Machine-learning estimates, not calculations

## tetragonal MoO2(100)/MAX-phase Ti2AlN(10-10) interface
estimated r2SCAN+rVV10 results
ideal work of separation: 2 J/m²

## Pmmn RuB2(001) on Fd-3m Ge(100)
estimated r2SCAN+rVV10 results
remark: this method failed a lab check: work of separation
ideal work of separation: 2.8 J/m²

## P63/mmc WS2(0001) on F-43m AlAs(111)B
estimated r2SCAN+rVV10 results
ideal work of separation: 0.5 J/m²

## CsCl-type TbZn(110)/tetragonal KAgO(101) interface
estimated r2SCAN+rVV10 results
remark: this method failed a lab check: work of separation
ideal work of separation: 1.2 J/m²

## P63/mmc Tc(10-11) on Im-3m Nb(100)
estimated r2SCAN+rVV10 results
ideal work of separation: 4.9 J/m²

## Li(110) bonded to Sr-terminated SrSnO3(010)
estimated r2SCAN+rVV10 results
remark: this method failed a lab check: a work of adhesion's change between two substrates
ideal work of separation: 1.1 J/m²

## Cu(001) on Nb2O5(110) (B-type pentoxide structure)
estimated r2SCAN+rVV10 results
remark: this method failed a lab check: a work of adhesion's change between two substrates
ideal work of separation: 1.1 J/m²

## trigonal Ni2In3(01-11)/cubic FeCo(110) interface
estimated r2SCAN+rVV10 results
ideal work of separation: 2.7 J/m²

## orthorhombic Pd2B(101)/cubic Pd3Sn(111) interface
estimated r2SCAN+rVV10 results
ideal work of separation: 3 J/m²

## tetragonal Hf3Te2(001)/hexagonal NiSb(10-10) interface
estimated r2SCAN+rVV10 results
ideal work of separation: 0.4 J/m²

## monoclinic TaSe3(10-1)/hexagonal CaIn2P2(0001) interface
estimated r2SCAN+rVV10 results
remark: this method failed a lab check: work of separation
ideal work of separation: 0.8 J/m²

## P-3m1 PdTe2(0001) on P63/mmc NiAs(10-11)
estimated r2SCAN+rVV10 results
ideal work of separation: 1.3 J/m²

## tetragonal PtS(101)/trigonal GeO2(01-11) interface
estimated r2SCAN+rVV10 results
ideal work of separation: 1.2 J/m²

## tetragonal HfH2(112)/fcc Rh(111) interface
estimated r2SCAN+rVV10 results
ideal work of separation: 4 J/m²

## tetragonal ZnSnAs2(110)/rhombohedral KNdS2(0001) interface
estimated r2SCAN+rVV10 results
ideal work of separation: 0.3 J/m²

## rhombohedral CaGa2As2(10-14)/orthorhombic AlGaN2(010) [wurtzite (10-10)] interface
estimated r2SCAN+rVV10 results
ideal work of separation: 1.1 J/m²

## P4/nmm SnO(001) on Cmc21 Ge2ON2(110)
estimated r2SCAN+rVV10 results
ideal work of separation: 1 J/m²

## cubic Pd3Sn(110)/cubic Sc3InN(110) interface
estimated r2SCAN+rVV10 results
ideal work of separation: 3.6 J/m²

## L12 Ni3Si(110)/cubic InP(110) interface
estimated r2SCAN+rVV10 results
remark: this method failed a lab check: work of separation
ideal work of separation: 3.2 J/m²

## tetragonal Ba2Nb5O9(001)/orthorhombic Ru4Si3(001) interface
estimated r2SCAN+rVV10 results
ideal work of separation: 1.6 J/m²

## Pmc21 ScAlN2(110) [wurtzite (10-10)] on Pnma Sr3SiO(100)
estimated r2SCAN+rVV10 results
ideal work of separation: 1.5 J/m²

## Pm-3m Sr3SnO(100) on P63mc AlN(10-10)
estimated r2SCAN+rVV10 results
remark: this method failed a lab check: work of separation
ideal work of separation: 1.8 J/m²

## trigonal CaZn2As2(10-11)/monoclinic BiVO4(11-1) interface
estimated r2SCAN+rVV10 results
ideal work of separation: 0.7 J/m²

## rock-salt NdSb(100)/orthorhombic CuTe(001) interface
estimated r2SCAN+rVV10 results
ideal work of separation: 0.6 J/m²